Surrogate-model predictions

Within ML-HSE06, a vacancy of Si next to interstitial H in α-quartz SiO2 in P3221 is found to have a binding energy (positive if they attract) (between neutral defects) of 4.84 eV.

Be on Hf's site next to Be on Hf's site in monoclinic HfO2 in P21/c was studied in surrogate HSE06, where its binding energy (positive if they attract) (Be_Hf(-1) + Be_Hf(0) → Be_Hf–Be_Hf(-1)) equals 1.7 eV.

Diffusion of interstitial manganese in GaN (net charge 0) was studied in ML-estimated r²SCAN, where its migration barrier equals 0.93 eV.

Within ML-predicted HSE06, a vacancy of O next to interstitial Fe in alpha-Al2O3 in R-3c is found to have a binding energy (positive if they attract) (v_O(-1) + Fe_i(0) → v_O–Fe_i(-1)) of 2.06 eV.

Diffusion of interstitial iron in SiC in F-43m (3C, triply positive) was studied in ML-predicted r²SCAN, where its migration barrier equals 3.02 eV.

The complex formed by vanadium at an interstitial site and a titanium substitutional on magnesium in MgO was studied in ML-estimated HSE06 (remark: shallow levels aren't counted), where its transition level above valence band (+3/+2) equals 3.35 eV.

The complex formed by a tantalum substitutional on tungsten and a magnesium substitutional on tungsten in 2H-WS2 in P63/mmc was studied in estimated HSE06, where its binding energy (positive if they attract) (between neutral defects) equals 0.44 eV.

The complex formed by a manganese substitutional on zirconium and a fluorine substitutional on oxygen in HfZrO4 in Pc (an ordered alloy) was studied in ML-predicted HSE06 (remark: shallow levels aren't counted), where its transition level above valence band (0/-1) equals 2.57 eV.

The complex formed by a nitrogen-on-boron antisite defect and a lithium substitutional on boron in h-BN was studied in ML-HSE06 (remark: shallow levels aren't counted), where its transition level above valence band (-1/-2) equals 4.17 eV.

Within estimated HSE06, the complex formed by an antimony substitutional on gallium and a germanium substitutional on gallium in GaAs is found to have a binding energy (positive if they attract) (between neutral defects) of -0.31 eV.

The complex formed by nickel at an interstitial site and an aluminum vacancy defect in AlN was studied in ML-HSE06, where its binding energy (positive if they attract) (v_Al(-2) + Ni_i(+1) → v_Al–Ni_i(-1)) equals 4.08 eV.

Within estimated HSE06, the complex formed by a phosphorus-on-indium antisite defect and an arsenic substitutional on indium in InP is found to have a binding energy (positive if they attract) (As_In(+1) + P_In(+2) → As_In–P_In(+3)) of -0.24 eV.

The complex formed by a silicon interstitial and chromium at an interstitial site in Si was studied in ML-HSE06 (remark: shallow levels aren't counted), where its transition level above valence band (+1/0) equals 0.42 eV.

Within surrogate HSE06, the complex formed by nickel at an interstitial site and a tellurium substitutional on oxygen in ceria (CeO2) (remark: shallow levels aren't counted) is found to have a transition level above valence band (+8/+6) of 0.48 eV.

The complex formed by a tungsten substitutional on yttrium and a molybdenum substitutional on yttrium in cubic Y2O3 was studied in surrogate HSE06, where its binding energy (positive if they attract) (Mo_Y(+1) + W_Y(+1) → Mo_Y–W_Y(+2)) equals 0.27 eV.

Within estimated HSE06, the complex formed by a sodium substitutional on aluminum and a lutetium substitutional on aluminum in rhombohedral perovskite LaAlO3 is found to have a binding energy (positive if they attract) (Lu_Al(+1) + Na_Al(+1) → Lu_Al–Na_Al(+2)) of 0.22 eV.

Within ML-estimated HSE06, the complex formed by manganese at an interstitial site and a monovacancy in cubic diamond (C) is found to have a binding energy (positive if they attract) (Fermi level at mid-gap) of 7.51 eV.

The complex formed by fluorine at an interstitial site and a sodium substitutional on gallium in monoclinic Ga2O3 was studied in surrogate HSE06, where its binding energy (positive if they attract) (Na_Ga(-1) + F_i(0) → Na_Ga–F_i(-1)) equals 1.33 eV.

The complex formed by lithium at an interstitial site and a nitrogen substitutional on tellurium in CdTe was studied in ML-HSE06, where its binding energy (positive if they attract) (N_Te(-1) + Li_i(+1) → N_Te–Li_i(0)) equals 0.48 eV.

The complex formed by a phosphorus substitutional on aluminum and a carbon substitutional on arsenic in AlAs was studied in estimated HSE06 (remark: shallow levels aren't counted), where its transition level above valence band (+1/0) equals 1.49 eV.

Within ML-HSE06, diffusion of interstitial titanium in ZrO2 in P42/nmc (tetragonal, doubly positive) is found to have a migration barrier of 2.19 eV.

Within ML-predicted r²SCAN, diffusion of interstitial hydrogen in WSe2 in P63/mmc (bulk 2H, singly negative) is found to have a migration barrier of 1.01 eV.